Throughout this document, values are a machine-learned model's estimates of what the named functional would produce, not calculations or measurements. Some random noise has been added.

This section concerns one chlorine atom in an interstitial position at the interface of Si(001) with an overlayer of amorphous Hf$_{0.5}$Zr$_{0.5}$O$_{1.45}$N$_{0.36}$ (remark: an idealized interface; a learned potential made the glass), whose interfacial segregation energy in ML-DFT (r2SCAN) is -3.65 eV.
Q: What is the ML-hybrid DFT (HSE06) complex binding energy for neutral defects (positive if bound) for the (Sc_Y + Mnᵢ) complex in C-type Y₂O₃? A: 1.17 eV.
Based on ML-hybrid DFT (HSE06), the neutral complex binding energy for a vacancy left by a missing Te atom as a nearest neighbour of substitutional phosphorus on the Mo site in ML MoTe$_{2}$ is estimated at about 2.1 eV.
The value we adopt for the ML-DFT (r2SCAN) relaxed separation energy per unit area of the interface between Sn(100) and rhombohedral MoB2-type MoB$_{2}$(10$\bar{1}$4) containing hydrogen at a coverage of 1/3 ML (remark: not checked against measurements) is about 1.1 J/m^2.
For reference, the ML-hybrid DFT (HSE06) sequential binding energy (energy with which the preformed neutral cluster holds one further neutral interstitial) for the complex formed when an interstitial niobium atom joins the vacancy-dopant cluster Al3V in diamond-cubic germanium (Fd-3m) is 2.2 eV.
The ML-DFT (r2SCAN) prediction for the interfacial segregation energy of an extra oxygen atom between lattice sites at the SiGe(001) face beneath a layer of amorphous Si$_{0.6}$Ca$_{0.4}$O$_{1.16}$N$_{0.29}$ (remark: an idealized interface; a learned potential made the glass) is -0.27 eV.
In ML-r²SCAN+rVV10, the work of separation (relaxed separated slabs minus the joined interface, per unit area, with the impurity on its preferred side) associated with Au(001) on rock salt-type TiN(001) with nitrogen at 8.7 atoms per nm² trapped beneath the film (remark: this method has passed no lab check, and failed one on pairs that react) is 1.1 J/m^2.
As for the beryllium-carbon pair (Be<sub>Ga</sub>–C<sub>P</sub>) in zinc-blende GaP (F-43m), the binding energy (positive if they attract) (between neutral defects) with ML-hybrid DFT (HSE06) comes out at -0.1 eV.
With exchange and correlation described by ML-DFT (r2SCAN), the energy of segregation (dopant at the optimal interface site minus dopant in the semiconductor) for the amorphous ErLaO$_{3}$/Si(001) interface with the boron interstitial (remark: an idealized interface; a learned potential made the glass) is about -5.9 eV.
ML-DFT (r2SCAN) puts the bulk-to-interface segregation energy for interstitial carbon at an interface site in the Sc$_{5}$Si$_{3}$/SiGe(001) stack (remark: an idealized interface) at -3.2 eV.
For the bulk-to-interface transfer energy (dopant energy at the best interface site minus that in the semiconductor) of interstitial titanium sitting between the Hf$_{2}$Si film and the SiGe(001) surface (remark: an idealized interface), ML-DFT (r2SCAN) yields about -2.68 eV.
The predicted binding energy of the complex for neutral defects (energy cost of separating the pair) for the Pt_Ge–Na_i pair in zinc-blende Si0.5Ge0.5 (ordered arrangement of the alloy atoms), using ML-hybrid DFT (HSE06), is about 1.3 eV.
Evaluating the interfacial work of separation (both surfaces relaxed, impurity retained by the one that binds it more strongly) for the interface between Pt(111) and B-terminated aluminium diboride-type TiB$_{2}$(0001) containing 3.6e14 atoms/cm² of chlorine (remark: this method has passed no lab check, and failed one on pairs that react) with ML-r²SCAN+rVV10 gives 1.47 J/m^2.
Note on a zirconium substitutional on zinc complexed with a zinc interstitial in ZnTe: binding energy of the complex for neutral defects (positive = bound) with ML-hybrid DFT (HSE06) is 1.0 eV.
Question: For Be on Si's site next to Na on Ge's site in zinc-blende SiGe (F-43m, an ordered alloy), what is the complex binding energy (neutral defects, positive if bound) in ML-hybrid DFT (HSE06)? Answer: about 1.9 eV.
The ML-hybrid DFT (HSE06) value of the pairing energy for neutral defects (energy released on pairing) for Au on a lattice site adjacent to Se on a lattice site in diamond-cubic Ge is about 1.8 eV.
